NiIrZnIn [No. 216] by ML-r²SCAN => plasma frequency 5.71 eV
LaCu6Al5 [No. 70] by ML-r²SCAN => plasma frequency 3.61 eV
LuScPd [No. 189] by ML-r²SCAN => plasma frequency 2.50 eV
KLa2Te3 [No. 164] by ML-r2SCAN+rVV10 => plasma frequency 2.12 eV
V24SiOs6W [Cmmm] by ML-r²SCAN => plasma frequency 4.31 eV
Pd4Cu2Sn3 [No. 12] by ML-r²SCAN => plasma frequency 5.68 eV
Zr2Ru5SeLa2 [No. 127] by ML-r²SCAN => plasma frequency 2.92 eV
Zr2MnPd4Si3 [No. 132] by ML-r²SCAN => plasma frequency 2.46 eV
ReMn2B4 [No. 71] by ML-r²SCAN => plasma energy in r2SCAN 4.15 eV
Mg3Rh2AuAl3 [No. 189] by ML-r²SCAN => plasma frequency 4.96 eV
V4CoAuC2 [No. 187] by ML-r²SCAN => plasma frequency 2.61 eV
La8CoRhAu2 [No. 10] by ML-r²SCAN => plasma frequency 2.22 eV